Approximate values from a learned model (not calculations):

Within ML-r2SCAN meta-GGA, the (0001) surface of PbHgTi2O6 (R3) (from the bulk band edges) is found to have an ionization potential of 5.26 eV.
Within ML-r2SCAN meta-GGA, the (100) surface of Ga2TeS2 (Pnma) is found to have an ionization potential of 5.87 eV.
As₄Se₁₁Sm₂Th (P1̄, triclinic) was studied in ML-r2SCAN meta-GGA, where its formation energy equals -1.00 eV per atom.
an I4̄2m Ag₂BaGeS₄(100)/Cmcm DyCl₃(010) junction was studied in ML-r²SCAN+rVV10 with HSE06 band edges (remark: 4f levels left out), where its valence offset (film less substrate) equals 2.98 eV.
A (210) slab of AgBa₃O (Pm3̄m, cubic) was studied in ML-r2SCAN meta-GGA, where its surface energy equals 0.43 J/m².
Within ML-r²SCAN, quasi-harmonic to first order, MnSi (P213) is found to have a mean linear thermal expansion at 300 K by r2SCAN of 9.7 10⁻⁶/K.
N₂Te₃Y₄ (Pnna, orthorhombic) was studied in ML-r²SCAN and r²SCAN+rVV10, where its static dielectric constant equals 16.9.
a film of Nb(110) on rhenium diboride-structured ReB₂(101̄0) was studied in ML-r²SCAN+rVV10 (remark: this method failed a lab check), where its work of separation equals 5.48 J/m².
Within ML-r2SCAN meta-GGA, La10Ti3Sb2Rh3Au7 (Fddd) is found to have a formation energy of -0.87 eV per atom.
Within ML-r2SCAN meta-GGA, a CoSr/amorphous HfO₂ stack, with 7 O/nm² at the interface (remark: a learned potential made the glass) is found to have a unrelaxed work of separation of 2.76 J/m².
CaMg₂O₇Ti₂ (Cmc2₁, orthorhombic) was studied in ML-r2SCAN meta-GGA, where its mean electron effective mass equals 1.52 electron masses.
Si₁₉Sb₂₃Te₅₈ glass was studied in ML-r2SCAN meta-GGA (remark: a learned potential made the glass), where its static dielectric constant equals 20.8.
The point defect N_Co in C₇H₆CoN₄ (C2/c, monoclinic) (in the growth that favours it most) was studied in ML-r²SCAN with HSE06 band edges (remark: further charges may be stable), where its formation energy with Fermi level in mid gap equals 3.00 eV.
Within ML-r2SCAN meta-GGA, C₂LiO₆Sc (R3̄, rhombohedral) is found to have a static dielectric constant of 10.3.
CaTiO3/SrSnO3 on SrSn0.5Ti0.5O3(001) was studied in an ML model of a dielectric-dependent hybrid + SOC (remark: this method failed a lab check), where its hole barrier from the first layer into the second equals 0.85 eV.
Within ML-r²SCAN+rVV10 with HSE06 band edges, P6/mmm LaZn₅(112̄1) on a Fm3̄m NdN(100) substrate (remark: this method failed a lab check; 4f levels left out) is found to have an electron barrier of -0.42 eV.